Estimates from a network trained on simulations for materials that may not exist (not simulated directly).

[ML-r2SCAN+rVV10 with HSE06 band edges] MoS2 monolayer contacted by Tl(10-10) (remark: this method failed a lab check): electron barrier = 0.2 eV
[ML-r2SCAN+rVV10 with HSE06 band edges] Sb2Te3 monolayer contacted by Pd(111) (remark: this method failed a lab check): electron barrier = 0.0 eV